AlCr<sub>2</sub>O<sub>10</sub>N (space group C2/m, monoclinic)
functional: ML-r²SCAN+U+rVV10
distance to the next valence band of its spin: 0.035 eV

FeAg2GaO6 (space group C2/c)
functional: ML-r²SCAN+U
distance to the next valence band of its spin: 0.009 eV